Estimates for ideal, clean interfaces

crystal, theory, interface separation energy [J/m2]
cubic TiN (100)/FeB-type TiB (101) stack, ML-r2SCAN+rVV10, 3.1